# ML estimates for known or invented materials

compound, functional, remark, result
amorphous Ge55Ta41Al4 oxynitride with 31% N, ML-DFT (r2SCAN), a learned potential made the glass, formation energy -1.9 eV/atom
rhombohedral B₆P (011̄2) with an orthorhombic CuTe (001) overlayer, ML-r2SCAN+rVV10 with HSE06 band edges, this method failed a lab check, electron barrier 1.1 eV